formula & symmetry & case & method & remark & result \\
\hline
amorphous Co$_{30}$P$_{11}$Zr$_{59}$ & - & - & ML-r²SCAN & a learned potential made the glass; the modulus is about 15% above a fully relaxed glass's & Young's modulus of elasticity 99 GPa \\
Hf$_5$MnZn$_4$(100) surface & No. 123 & - & ML-LDA & - & electron work function 4.17 eV \\
Li$_3$BrCl$_2$(11$\bar{2}$2) surface & No. 164 & - & ML-r2SCAN+rVV10 & - & ionization potential (IP) 6.97 eV \\
Ag2MgGeS4 & I-4 & Al on Ge's site, in the growth that favours it most & ML-r2SCAN with HSE06 band edges & further charges may be stable & defect formation energy at mid-gap 0.26 eV \\
ordered Hg$_{0.5}$Zn$_{0.5}$S & No. 31 & Li substituting for Zn ($\mathrm{Li_{Zn}}$), at the defect's most favorable μ limit & ML-r2SCAN with HSE06 band edges & further charges may be stable & defect formation energy at mid-gap 0.07 eV \\
Mn-doped Pt at 800 K & - & - & ML-r²SCAN & - & grain boundary segregation free energy 0.09 eV \\
Se-doped Ag at 550 K & - & - & ML-r²SCAN & - & grain boundary segregation free energy -0.33 eV \\
hexagonal MgTe(10$\bar{1}$0) grown on orthorhombic BaCO$_3$(001), fit 4 & - & - & ML-r2SCAN+rVV10 with HSE06 band edges & - & VBO (MgTe − BaCO$_3$) 2.10 eV \\
Sn$_6$ON$_7$ & No. 162 & - & ML-r²SCAN & - & Drude plasma frequency 3.04 eV \\
AsHo$_4$Te$_3$(10$\bar{1}$1) surface & No. 187 & - & ML-r2SCAN+rVV10 & - & surface energy σ 1.02 J/m^2 \\
Cs3Mo4O4(PO4)3 & P1 & (111) surface & ML-r2SCAN+U & - & surface energy σ 0.50 J/m^2 \\
cubic BeSe(110) grown on tetragonal CuInS$_2$(101) & - & - & ML-r2SCAN+rVV10 with HSE06 band edges & - & VBO (BeSe − CuInS$_2$) -0.63 eV \\
BiAg$_2$AlSe$_4$ & No. 121 & - & ML-r2SCAN and r2SCAN+rVV10 & - & high-frequency dielectric constant 8.8 \\
amorphous Nb$_{0.71}$Hf$_{0.29}$O$_{2.355}$ & - & - & ML-r2SCAN+rVV10 & a learned potential made the glass & mass density 5.44 g/cm3 \\
Sr15HgSn8O32 & Pm & (010) surface & ML-r²SCAN & - & surface energy σ 1.02 J/m^2 \\
Sr2SnSe3 & C2/c & - & ML-r2SCAN+rVV10 & - & bulk modulus 44.3 GPa \\
bilayer CuTeBr & - & - & ML-r2SCAN+rVV10 & this method failed a lab check & work of separation W$_{sep}$ 0.318 J/m^2 \\
SrV$_2$O$_6$(10$\bar{1}$) surface & No. 2 & - & ML-RPBE & - & RPBE adsorption energy of H -0.31 eV \\
MAX-phase V$_2$GaC(0001) on top of orthorhombic SiS$_2$(100) & - & - & ML-r2SCAN+rVV10 & this method failed a lab check & W$_{sep}$ 2.47 J/m^2 \\
interface between Sc$_5$Sn$_3$ and CdTe(110) & - & - & ML-r2SCAN with HSE06 band edges & this method failed a lab check & electron injection barrier -0.11 eV \\
amorphous Se$_{25}$Si$_{49}$Te$_{26}$ & - & - & ML-r2SCAN with HSE06's shift & a learned potential made the glass; this method failed a lab check & estimated Tauc gap 1.52 eV \\
Mg$_3$Zr$_4$Ga$_6$O$_{19}$ & No. 63 & Mg on the Zr site ($\mathrm{Mg_{Zr}}$) & ML-HSE & further charges may be stable & charge-state transition level (0/-1) referenced to the VBM 0.64 eV \\
amorphous Hf$_{0.9}$As$_{0.1}$O$_{2.05}$ on an InGaSb$_2$ substrate & - & - & ML-r2SCAN with hybrid band edges & a learned potential made the glass; this method failed a lab check & CBO (Hf$_{0.9}$As$_{0.1}$O$_{2.05}$ minus InGaSb$_2$) 2.85 eV \\
Mg$_3$CdZn$_4$Si$_6$As$_{12}$S$_2$ & No. 1 & - & ML-r²SCAN & - & low-frequency dielectric constant 11.3 \\